ML-r2SCAN gives Ba2Mg3AlGe4 (P-4m2) a formation energy per atom of -0.47 eV atom⁻¹.
ML-HSE06 + SOC predicts that In0.4375Ga0.5625As0.75P0.25/In0.25Al0.75As on InP(001) (remark: this method failed a lab check) has a conduction band lineup (In0.25Al0.75As measured from In0.4375Ga0.5625As0.75P0.25) of 0.67 eV.
ML-r2SCAN predicts that the a-SiO2–WSi3 interface (remark: a learned potential made the glass) has a work of separation with slabs frozen at the interface geometry of 0.47 J m-2.
ML-HSE06 gives FeTi3Nb2O12 (Cmmm) a predicted electronic band gap of 1.61 eV.
an ML model of the study of adsorption in HSE06+D4 (starting from r²SCAN's structures) gives the (0001) surface of TiTa3Al2N2 (P3m1) an E_ads of NH3 (HSE06+D4) of -1.62 eV.
ML-r2SCAN predicts that Mg2TiO4 (Pbam) (remark: without LO-TO splitting) has an ω_max(Γ) of 717 1/cm.
ML-r2SCAN gives the (001) surface of ZrSnO4 (P21212) (from the bulk band edges) a valence band maximum below the vacuum level of 7.84 eV.
ML-HSE06 predicts that Sb2O5 (C2/m) has a formation energy per atom of -1.19 eV atom⁻¹.